These calculated values have been blurred a little, so none is exact.

System: I in the W matrix (T = 700 K); functional: approximate r²SCAN; ΔG_seg at grain boundaries: about -2.33 eV.
The (+/-) defect level above the top of the valence band for C on O's site next to F on O's site in β-Ga2O3 (C2/m), according to approximate PBE0, is 3.9 eV.
When Fd-3m ZrW2(100) on Cmcm InI(010) (remark: this method failed a lab check: work of separation) is treated with approximate r2SCAN+rVV10, the ideal work of separation (W_sep) is about 1.8 J/m2.
Density functional theory with approximate r2SCAN+rVV10 puts the work of adhesion (Wad) for a stack of two ScPS4 monolayers (remark: this method failed a lab check: work of separation) at about 0.46 J/m2.
For sample 4 of silicon contacted by amorphous Ti0.33Si0.67 with the Si atom at site 3 of plane 1 (adjacent to 1 Ti and 3 Si) replaced by Ga, the energy of segregation from the bulk at the approximate r2SCAN (Ansatz, on VASP's structure, k points: 4) level of theory is about -0.77 eV.
Method: approximate HSE; property: metastable acceptor ionization energy (0/-); structure: F on O's site next to Ta on Hf's site in HfZrO4 (Pc, an ordered alloy); value: about 5.33 eV.
Approximate r²SCAN predicts the Qd for vacancy-assisted diffusion of substitutional Co on Ir sites in fcc Ir (Fm-3m, No. 225) to be 3.94 eV.
For SnSe2/CdI2 bilayer (remark: this method failed a lab check: barrier for holes), the approximate r2SCAN+rVV10 with HSE06 band edges valence band step from the top layer to the bottom layer is 0.0 eV.
Turning to vacancy-assisted diffusion of substitutional Mg on Zn sites in zinc-blende SZn (F-43m, No. 216, q = -2), the approximate HSE highest saddle-point energy for solute jumps amounts to about 0.5 eV.
In the approximate r2SCAN+rVV10 with HSE06 band edges description of BiOCl/phosphorene bilayer (remark: this method failed a lab check: barrier for holes), the valence band step from the top layer to the bottom layer is about 2.73 eV.
Note on Bi2Te3/Sb2Te2Se bilayer: conduction band step from the bottom layer to the top layer with approximate r2SCAN+rVV10 with HSE06 band edges is -0.6 eV.
Within approximate HSE, the complex binding energy (positive if bound) for neutral defects for a Ge atom occupying an Al lattice site paired with a Ga atom occupying an Al lattice site in w-AlN comes to about 0.09 eV.
